These calculated values have been blurred a little, so none is exact

θ-Al2O3, vacant Al site next to N replacing O
functional: approximate HSE06
remark: N_O–v_Al can rearrange into a lower defect; the host may rearrange around v_Al(+1)
association energy (> 0 is attractive) for (N_{O}–Va_{Al})^3+ formed from N_{O}^2+ + Va_{Al}^1+: 6 eV

zinc-blende SiGe (space group F-43m), Ga on Si's site next to Sn on Ge's site, an ordered alloy
functional: approximate HSE06
remark: Sn_Ge(0) can rearrange into a lower defect
association energy (> 0 is attractive) for neutral defects: -0.17 eV

c-In2O3, Ge replacing In next to Ga replacing In
functional: approximate HSE06
association energy (> 0 is attractive) for neutral defects: -0.41 eV

zincite (ZnO), Li replacing Zn next to F replacing O
functional: approximate HSE06
remark: Li_Zn probably holds its hole too weakly here
association energy (> 0 is attractive) for (F_{O}–Li_{Zn})^0 formed from F_{O}^1+ + Li_{Zn}^1-: 0.72 eV

monoclinic HfO2 (space group P21/c), In on Hf's site next to N on O's site
functional: approximate HSE06
remark: the host may rearrange around In_Hf(+1); the host may rearrange around N_O(+6); N_O(+6) may not be converged
association energy (> 0 is attractive) for Fermi level at the host's own trapped hole's level: 0.91 eV

α-quartz SiO2 (space group P3221), P replacing Si next to Mg replacing Si
functional: approximate HSE06
association energy (> 0 is attractive) for (Mg_{Si}–P_{Si})^1- formed from Mg_{Si}^2- + P_{Si}^1+: 2.73 eV

zinc-blende AlAs (space group F-43m), O on As's site next to Te on As's site
functional: approximate HSE06
remark: the host may rearrange around O_As–Te_As(0)
association energy (> 0 is attractive) for neutral defects: 1.95 eV

diamond cubic Si, substitutional Te next to substitutional Se
functional: approximate HSE06
association energy (> 0 is attractive) for (Se_{Si}–Te_{Si})^0 formed from Se_{Si}^0 + Te_{Si}^0: 1.22 eV

cubic BN, vacant B site next to Mg replacing B
functional: approximate HSE06
remark: Mg_B–v_B can rearrange into a lower defect
association energy (> 0 is attractive) for (Mg_{B}–Va_{B})^3- formed from Mg_{B}^1- + Va_{B}^2-: 0.05 eV

cubic BAs (space group F-43m), vacant B site next to C replacing As
functional: approximate HSE06
association energy (> 0 is attractive) for (C_{As}–Va_{B})^1- formed from C_{As}^1- + Va_{B}^0: -0.2 eV

2H-WS2 (space group P63/mmc), vacant W site next to Re replacing W
functional: approximate HSE06
remark: the donor level of Re_W is probably too deep
association energy (> 0 is attractive) for (Re_{W}–Va_{W})^1- formed from Re_{W}^1+ + Va_{W}^2-: 1.54 eV

wurtzite GaN (space group P63mc), Si replacing Ga next to Li replacing Ga
functional: approximate HSE06
association energy (> 0 is attractive) for (Li_{Ga}–Si_{Ga})^0 formed from Li_{Ga}^1- + Si_{Ga}^1+: 0.69 eV